Output of a DFT surrogate for materials that may not exist

[ML-HSE06] KAsSe2 (C2/c), interstitial As (remark: further charges may be stable): (0/1-) acceptor level above the valence band = 1.2 eV
[ML-r2SCAN+rVV10 with HSE06 band edges] IrTe6Br3 (#167), S substituting for Br (S(Br)) (remark: further charges may be stable): (0/1-) acceptor level above the valence band = 0.5 eV
[ML-HSE06] CaTiMoO6 (P312), N on O's site (remark: further charges may be stable): (0/1-) acceptor level above the valence band = 1.8 eV
[ML-HSE06] Mg3HgTe4 (I-42m), Te vacancy (remark: further charges may be stable): (0/1-) acceptor level above the valence band = 2.1 eV